Approximate values: calculated results with some random noise added.

The approximate r2SCAN+rVV10 with HSE06 band edges functional places the band offset CBM(GeH) − CBM(HfS2) for the GeH/HfS2 vdW heterojunction (remark: unreliable, as it has next to no gap) at 2.3 eV.
Based on approximate r2SCAN+rVV10 with HSE06 band edges, the band offset CBM(GaS) − CBM(ZrNI) for the GaS/ZrNI vdW heterojunction is estimated at 1.00 eV.
The approximate r2SCAN+rVV10 with HSE06 band edges data give the band offset CBM(In2Se3-tet) − CBM(ZnPS3) for In2Se3-tet on ZnPS3 as -0.58 eV.
The band offset CBM(InOBr) − CBM(CH) obtained with approximate r2SCAN+rVV10 with HSE06 band edges for the InOBr/CH vdW heterojunction is about -2.9 eV.
We report the approximate r2SCAN+rVV10 with HSE06 band edges band offset CBM(InOCl) − CBM(SiH) for InOCl on SiH as about -1.62 eV.
The approximate r2SCAN+rVV10 with HSE06 band edges prediction for the band offset CBM(HfS2) − CBM(GaS) of HfS2 on GaS is -1.0 eV.
The entry for PbI2 on ZrSe3 records the approximate r2SCAN+rVV10 with HSE06 band edges band offset CBM(PbI2) − CBM(ZrSe3) as about 0.20 eV.
